Surrogate-model predictions

Compound	System	Theory	Remark	(-4/-5) level measured from the valence band maximum [eV]
monoclinic HfO2	nearest-neighbor pair of silicon in place of one oxygen atom and a sodium atom occupying a hafnium site	ML-predicted HSE06	shallow levels aren't counted	4.5